Estimates for ideal, clean interfaces

Formula  Functional  Remark  Work of separation [J/m²]
CuGaS<sub>2</sub>(110) on a Sr<sub>3</sub>BiN(110) substrate  surrogate r2SCAN+rVV10  -  1.27
Cs<sub>2</sub>PbCl<sub>6</sub>(110) on a ZrCoBi(110) substrate  surrogate r2SCAN+rVV10  -  1.86
monoclinic HfZrO<sub>4</sub>(001) [ferroelectric hafnia (100)] on a SiO<sub>2</sub>(110) (I-42d) substrate  surrogate r2SCAN+rVV10  -  3.24
P4/mbm Mo3B2(201) on Fdd2 Y3Ge5(001)  surrogate r2SCAN+rVV10  -  2.78
Co<sub>2</sub>FeAl(100) on a ZrTe(11-20) substrate  surrogate r2SCAN+rVV10  -  2.81
PtSi(011) on a ZrTe(10-11) substrate  surrogate r2SCAN+rVV10  -  2.47
I-42m V3S(101) on Fm-3m AcH2(110)  surrogate r2SCAN+rVV10  -  1.62
Na(100) on a ScGe<sub>2</sub>(001) substrate  surrogate r2SCAN+rVV10  -  1.02
Im-3m Nb(110) on I4/mmm OsAl2(101)  surrogate r2SCAN+rVV10  this method failed a lab check: work of separation  3.99
YMg(100) on an YNiSb(110) substrate  surrogate r2SCAN+rVV10  this method failed a lab check: work of separation  2.22
WC(10-10) on a Ba<sub>5</sub>Ta<sub>4</sub>O<sub>15</sub>(0001) substrate  surrogate r2SCAN+rVV10  this method failed a lab check: work of separation  0.63
Ti<sub>3</sub>AlC<sub>2</sub>(0001) on a Cu<sub>2</sub>GeTe<sub>3</sub>(010) substrate  surrogate r2SCAN+rVV10  -  2.66
Fm-3m Co2MnSi(110) on Pnma K2SO4(100)  surrogate r2SCAN+rVV10  this method failed a lab check: work of separation  0.32
Ta(110) on a WB(001) substrate  surrogate r2SCAN+rVV10  -  5.58
ZrGe(010) on a NbAu<sub>2</sub>(10-11) substrate  surrogate r2SCAN+rVV10  -  3.02
NbSe<sub>2</sub>(0001) on a RbYS<sub>2</sub>(0001) substrate  surrogate r2SCAN+rVV10  this method failed a lab check: work of separation  0.33
TiAlN<sub>2</sub>(110) [rock salt (100)] on a MgAu(100) substrate  surrogate r2SCAN+rVV10  -  1.38
La(111)/B-ended Mo<sub>2</sub>B(001) (CuAl2 structure)  surrogate r2SCAN+rVV10  this method has passed no lab check, and failed one on pairs that react  3.07
YNi<sub>2</sub>(100) on a NaAlF<sub>4</sub>(010) substrate  surrogate r2SCAN+rVV10  this method failed a lab check: work of separation  0.44
CrB<sub>4</sub>(101) on a LaPt<sub>2</sub>(110) substrate  surrogate r2SCAN+rVV10  -  3.04
HfIr<sub>3</sub>(111) on a SrHg(110) substrate  surrogate r2SCAN+rVV10  -  2.5
BaPd(010) on a ScRh<sub>3</sub>(111) substrate  surrogate r2SCAN+rVV10  -  1.76
NbIr(101) on a RbErO<sub>2</sub>(0001) substrate  surrogate r2SCAN+rVV10  this method failed a lab check: work of separation  0.36
Rh(111)/KMgF<sub>3</sub>(110) (cubic perovskite structure)  surrogate r2SCAN+rVV10  this method failed a lab check: a work of adhesion's change between two substrates  0.54
TaRu(101) on a SrTe(100) substrate  surrogate r2SCAN+rVV10  this method failed a lab check: work of separation  1.38
Nb<sub>6</sub>C<sub>5</sub>(021) on a Hf<sub>5</sub>Al<sub>3</sub>N(0001) substrate  surrogate r2SCAN+rVV10  -  3.87
hexagonal YSi<sub>2</sub>(10-11) on a NbAs(101) substrate  surrogate r2SCAN+rVV10  -  2.02
ZrRh<sub>3</sub>(111) on a trigonal GeO<sub>2</sub>(10-10) substrate  surrogate r2SCAN+rVV10  this method failed a lab check: work of separation  3.51
PbBr<sub>2</sub>(001) on a Ba<sub>2</sub>PCl(0001) substrate  surrogate r2SCAN+rVV10  -  0.48
Fm3̄m Al (110) on a Fm3̄m Cs₂PtCl₆ (110) substrate  surrogate r2SCAN+rVV10  this method failed a lab check: work of separation  0.46
Fm-3m Rh2P(100) on I4/mmm La2BiO2(103)  surrogate r2SCAN+rVV10  -  2.39
NbAs(001) on a NiGe(001) substrate  surrogate r2SCAN+rVV10  -  3.63